Rough figures, taken from calculations and perturbed at random.

For the peak energy of the highest guest-atom jump of vacancy-mediated vanadium diffusion on the Ti sublattice in rock-salt titanium mononitride, approximate DFT (r2SCAN) yields about 3.46 eV.
Approximate DFT (r2SCAN) predicts the grain boundary segregation energy per defect for the second variant of the Σ17(410) grain boundary in molybdenum with carbon occupying interstices 1 and 2 and oxygen replacing the host atom at the crowded site to be about -2.4 eV.
The hole barrier height that approximate r2SCAN+rVV10 with HSE06 band edges assigns to a Cu3Au (111) contact to 1L h-BN is about 2.48 eV.
Note on Mo interstitial migration in polar orthorhombic hafnium dioxide (2+ charge state) (remark: If the spin changes on the way, to 2 unpaired electrons, the barrier in r2SCAN could be as low as 2.79 eV; If the spin changes on the way, to 2 unpaired electrons, the barrier in HSE06 could be as low as 2.98 eV): upper limit of the migration energy for three-dimensional diffusion with approximate DFT (r2SCAN) is about 3.9 eV.
Question: For Cr2O3 (10-11) on top of Al4CO4 (110), what is the valence band offset (Cr2O3 relative to Al4CO4) in approximate r2SCAN+rVV10 with HSE06 band edges? Answer: -0.85 eV.
Entry for the complex formed by a substitutional C impurity at the P site and a substitutional O impurity at the P site in zinc-blende indium(III) phosphide (F-43m): approximate hybrid DFT (HSE06) E_bind (neutral defects, > 0 is attractive) = 1.79 eV.
Estimated transition level (3-/1-) below E_c for Li on Ga's site next to Li on Ga's site in wurtzite GaN (P63mc) (remark: the host may rearrange around Li_Ga–Li_Ga(-1)) (approximate hybrid DFT (HSE06)): 2.08 eV.
Based on approximate DFT (r2SCAN), the energy of the substitutional solute in the first atomic layer on the Si side, relative to the primary interface site for substitutional As on Ge or Si sites at the Si0.5Ge0.5/Si(111) interface (1.95×10¹⁴ per cm²) (remark: the alloy is an ordered stand-in) is estimated at about 0.04 eV.
The approximate DFT (r2SCAN) functional places the W_sep (unrelaxed) for Al2O3 with a LuRu metal gate (remark: a learned potential made the glass) at 2.9 J/m^2.
Q: What is the approximate hybrid DFT (HSE06) interface segregation energy with respect to a bulk-like site in GaAs for Te substituting for As at the Al0.25Ga0.75As/GaAs(001) heterointerface (1.56×10¹⁴ per cm²)? A: about -0.03 eV.
Based on approximate dielectric-dependent hybrid + spin-orbit coupling, the valence band offset (NaNbO3 relative to LaAlO3) for the NaNbO3–LaAlO3 heterointerface, strained to LaAlO3 (001) is estimated at 0.08 eV.
In the case of the β-Ga0.75Al1.25O3–β-Al1.5In0.25Ga0.25O3 heterointerface, strained to β-Al1.5In0.25Ga0.25O3 (001), the conduction band offset (β-Al1.5In0.25Ga0.25O3 relative to β-Al1.25Ga0.75O3) from approximate dielectric-dependent hybrid + spin-orbit coupling is -0.41 eV.
Method: approximate DFT (r2SCAN); property: W_sep (unrelaxed); structure: Zr3Ni on amorphous HfO2 (remark: a learned potential made the glass); value: 4.15 J/m^2.
For the conduction band offset (HfSSe relative to Mo0.25W0.75Se2) of HfSSe on Mo0.25W0.75Se2, approximate r2SCAN+rVV10 with HSE06 band edges yields -1.13 eV.
